Approximate values: calculated results with some random noise added.

The approximate HSE06 data give the highest TS energy among impurity hops for Cu migration by the vacancy mechanism in BeO (P63mc, wurtzite, on Be's site, paired with a vacancy of Be, charge -2, unpaired electrons: 1) as about 0.86 eV.
The (2+/+) double donor level above the valence band that approximate HSE06 assigns to a vacancy of O next to a vacancy of O in rhombohedral LaAlO3 (R-3c) is about 3.72 eV.
Checked the approximate HSE06 (+/0) donor level above the valence band for a substitutional Ca impurity at the Ga site complexed with a substitutional Ge impurity at the Ga site in β-gallia (C2/m) and got 0.2 eV.
For F on O's site next to F on O's site in rutile GeO2 (P42/mnm), we find the approximate PBE0 binding energy of the complex (F_O^{•} + F_O^{•} ⇌ (F_O-F_O)^{••}, > 0 is attractive) to be -0.4 eV.
The predicted average segregation energy per defect for the W Σ9(114) grain boundary (structure 2) with substitutional Cl at the loose site, using approximate r2SCAN (Ansatz, on a learned potential's structure, grain ang: 15, mesh ang: 32, relaxed ang: 10), is about -2.36 eV.
Next is vacancy-assisted diffusion of substitutional Ni on Ta sites in rock-salt tantalum monocarbide, where approximate r²SCAN puts the highest TS energy among impurity hops at 0.6 eV.
Turning to the SrCu2O2(100)/MgPdF6(01-12) heterointerface, the approximate r2SCAN+rVV10 with HSE06 band edges conduction band offset Ec(SrCu2O2) − Ec(MgPdF6) amounts to about 1.37 eV.
Note on the junction between Zn0.25Mg0.75Se0.75Te0.25 and CdS0.625Se0.3125Te0.0625, (001) orientation, at the in-plane lattice constant of GaSb: conduction band offset Ec(CdS0.625Se0.3125Te0.0625) − Ec(Zn0.25Mg0.75Se0.75Te0.25) with approximate HSE06 + spin-orbit coupling is about -1.16 eV.
Entry for Ti hopping between interstitial positions in rock-salt magnesia (+4 charge state) (remark: In r2SCAN another form that isn't compact lies up to 0.3 eV below the one that the barrier counts from): approximate r²SCAN 3D migration energy barrier Em = about 2.4 eV.
For a Cr(110)/X2 oxyorthosilicate-type Y2SiO5(−111) stack, we find the approximate r2SCAN+rVV10 with HSE06 band edges electron barrier height to be about 2.26 eV.
